Machine-learning estimates, not calculations

ML-predicted HSE06 run on alpha-GaN, interstitial Ga directly beside a single Be interstitial finished: defect-pair binding energy for Be_i(+2) + Ga_i(+1) → Be_i–Ga_i(+3) = -0.6 eV